Estimated by a model fitted to DFT

Task: estimate the ML-estimated r2SCAN+rVV10 result for a film of rock-salt HoS (100) on cubic VH2 (111).
Answer: interface separation energy 1.3 J m-2

Task: estimate the ML-estimated r2SCAN+rVV10 result for a film of TiSi2 (111) (Fddd) on tetragonal Li2CN2 (100) (remark: this method failed a lab check: work of separation).
Answer: interface separation energy 0.6 J m-2

Task: estimate the ML-estimated r2SCAN+rVV10 result for a film of cubic Ca (111) on cubic TbHg (111).
Answer: interface separation energy 1.6 J m-2

Q: What does ML-estimated r2SCAN+rVV10 give for a film of CsCl-type PrCd (110) on tetragonal BaSrTi2O6 (100) [perovskite (110)] (remark: this method failed a lab check: work of separation)?
A: The interface separation energy is 2 J m-2.

Q: What does ML-estimated r2SCAN+rVV10 give for a film of orthorhombic PtSi (100) on orthorhombic Pt3Ge2 (001)?
A: The interface separation energy is 2.1 J m-2.

Q: What does ML-estimated r2SCAN+rVV10 give for a film of hexagonal NbB2 (10-11) on tetragonal Cs2HgO2 (101) (remark: this method failed a lab check: work of separation)?
A: The interface separation energy is 0.4 J m-2.

Q: What does ML-estimated r2SCAN+rVV10 give for a film of γ′-Cu3Al (100) on cubic MgAg (110)?
A: The interface separation energy is 2.5 J m-2.

Task: estimate the ML-estimated r2SCAN+rVV10 result for a film of B2 HoRh (100) on cubic ZrIr3 (110).
Answer: interface separation energy 4.9 J m-2

Q: What does ML-estimated r2SCAN+rVV10 give for Cu (001) deposited on Ti-terminated Ti3SiC2 (0001) (remark: this method has passed no lab check, and failed one on pairs that react)?
A: The work of interfacial separation per unit area is 4.3 J m-2.

Q: What does ML-estimated r2SCAN+rVV10 give for a film of C40 TaGe2 (10-10) on monoclinic Ga2Se3 (010) (remark: this method failed a lab check: work of separation)?
A: The interface separation energy is 1.5 J m-2.

Q: What does ML-estimated r2SCAN+rVV10 give for a film of cubic ErSb (100) on hexagonal SrCuAs (10-12) (remark: this method failed a lab check: work of separation)?
A: The interface separation energy is 1.1 J m-2.

Q: What does ML-estimated r2SCAN+rVV10 give for a film of orthorhombic NiGe (001) on orthorhombic Hf3AlN (001)?
A: The interface separation energy is 3.2 J m-2.

Q: What does ML-estimated r2SCAN+rVV10 give for Pm-3m TbMg(110) on Fm-3m KH(110) (remark: this method failed a lab check: work of separation)?
A: The interface separation energy is 0.8 J m-2.

Task: estimate the ML-estimated r2SCAN+rVV10 result for Al3Sc(111) on OsB2(210) (ruthenium diboride structure) (remark: this method has passed no lab check, and failed one on pairs that react).
Answer: work of interfacial separation per unit area 3 J m-2

Task: estimate the ML-estimated r2SCAN+rVV10 result for a film of kesterite Cu2ZnSnS4 (001) on orthorhombic K2Se3 (010).
Answer: interface separation energy 1.1 J m-2

Q: What does ML-estimated r2SCAN+rVV10 give for a film of tetragonal CoPt (001) on cubic MgTe2 (100) (remark: this method failed a lab check: work of separation)?
A: The interface separation energy is 2.2 J m-2.

Task: estimate the ML-estimated r2SCAN+rVV10 result for Rh (001) deposited on ZrSi (111) (remark: this method has passed no lab check, and failed one on pairs that react).
Answer: work of interfacial separation per unit area 4.9 J m-2

Q: What does ML-estimated r2SCAN+rVV10 give for a film of rhombohedral RbNdO2 (10-14) on X1-La2SiO5 (100)?
A: The interface separation energy is 1.2 J m-2.

Q: What does ML-estimated r2SCAN+rVV10 give for a film of hexagonal ZrNi3 (10-10) on cubic GaAs (110) (remark: this method failed a lab check: work of separation)?
A: The interface separation energy is 2.5 J m-2.

Q: What does ML-estimated r2SCAN+rVV10 give for a film of cubic RuAl (100) on tetragonal MnIr (110)?
A: The interface separation energy is 5.4 J m-2.

Task: estimate the ML-estimated r2SCAN+rVV10 result for Pb (111) deposited on B-terminated ReB2 (0001) (remark: this method has passed no lab check, and failed one on pairs that react).
Answer: work of interfacial separation per unit area 1 J m-2

Q: What does ML-estimated r2SCAN+rVV10 give for a film of CaCu5-type ThIr5 (0001) on cubic TbHg (111)?
A: The interface separation energy is 4.7 J m-2.

Task: estimate the ML-estimated r2SCAN+rVV10 result for a film of hexagonal Ru (0001) on cubic RbI (100) (remark: this method failed a lab check: work of separation).
Answer: interface separation energy 0.6 J m-2

Q: What does ML-estimated r2SCAN+rVV10 give for a film of hexagonal Nb3Se4 (11-20) on antifluorite Ir2P (111)?
A: The interface separation energy is 1.5 J m-2.

Q: What does ML-estimated r2SCAN+rVV10 give for a film of SiO2 (001) (I-42d) on orthorhombic K2PtS2 (001)?
A: The interface separation energy is 0.8 J m-2.

Q: What does ML-estimated r2SCAN+rVV10 give for Pm-3m YZn(111) on R-3m PdCoO2(0001)?
A: The interface separation energy is 5.1 J m-2.

Q: What does ML-estimated r2SCAN+rVV10 give for a film of hexagonal NiAs (10-10) on hexagonal AlN (10-10) (remark: this method failed a lab check: work of separation)?
A: The interface separation energy is 1.5 J m-2.

Q: What does ML-estimated r2SCAN+rVV10 give for a film of C15 NdMg2 (110) on monoclinic NbSb2 (20-1)?
A: The interface separation energy is 2 J m-2.

Task: estimate the ML-estimated r2SCAN+rVV10 result for P63/mmc TaS2(0001) on P21/m Ir4Si5(001).
Answer: interface separation energy 1.4 J m-2

Task: estimate the ML-estimated r2SCAN+rVV10 result for a film of tetragonal CoPt (001) on tetragonal PrSF (001) (remark: this method failed a lab check: work of separation).
Answer: interface separation energy 2.2 J m-2

Task: estimate the ML-estimated r2SCAN+rVV10 result for a film of cubic Ni3Ge (111) on trigonal SnSe2 (0001) (remark: this method failed a lab check: work of separation).
Answer: interface separation energy 1.5 J m-2

Q: What does ML-estimated r2SCAN+rVV10 give for a film of cubic V3Sb (110) on cubic GaSb (110) (remark: this method failed a lab check: work of separation)?
A: The interface separation energy is 3.5 J m-2.